A fitted model's guesses for materials that may not exist (not simulated directly)

* Ir3Rh12Zr2 (space group #164): ML-r2SCAN mean linear thermal expansion at 300 K 8.0 ppm/K
* CGa2OSc6 (space group #123): ML-r2SCAN+U mean linear thermal expansion at 300 K 9.5 ppm/K